These calculated values have been blurred a little, so none is exact

Nickel at an interstitial site paired with boron at a substitutional site (Ni(i)–B(Si)) in elemental silicon-I was studied in approximate HSE06, where its acceptor level (0/−) above Ev equals 1.05 eV.
Within approximate HSE06, interstitial magnesium diffusion in SrTiO3 (strontium titanium oxide) (space group I4/mcm) (tetragonal, doubly positive) is found to have an energy barrier for three-dimensional migration of 0.09 eV.
Within approximate HSE06, magnesium at the aluminum position paired with fluorine at the oxygen position (Mg(Al)–F(O)) in theta-aluminium oxide is found to have a binding energy Eb (energy cost of separating the pair) for neutral pair from neutral constituents of 6.99 eV.
Within approximate HSE06, Te on As's site next to Te on As's site in zinc-blende AlAs (space group F-43m) is found to have a binding energy Eb (energy cost of separating the pair) for (Te(As)–Te(As))[2+] from Te(As)[+] + Te(As)[+] of -0.23 eV.
Within approximate HSE06, hydrogen at an interstitial site paired with hydrogen at an interstitial site (H(i)–H(i)) in wurtzite aluminium nitride (space group P63mc) is found to have a binding energy Eb (energy cost of separating the pair) for neutral pair from neutral constituents of 3.11 eV.
Fluorine at the carbon position paired with a carbon-on-silicon antisite defect (F(C)–C(Si)) in 4H-carborundum was studied in approximate HSE06, where its donor level (+/0) above Ev equals 1.8 eV.
Fluorine at an interstitial site paired with magnesium at the gallium position (F(i)–Mg(Ga)) in wurtzite gallium(III) nitride was studied in approximate HSE06 (remark: Mg_Ga–F_i can rearrange into a lower defect; F_i can rearrange into a lower defect), where its binding energy Eb (energy cost of separating the pair) for Fermi level at the valence band maximum equals 1.14 eV.
Within approximate r2SCAN, interstitial boron diffusion in CaF2 (calcium difluoride) (space group Fm-3m) (fluorite-type, triply positive) (remark: 1 of the search's elastic bands or relaxations gave no result, which could hide a lower path) is found to have an energy barrier for three-dimensional migration of 1.14 eV.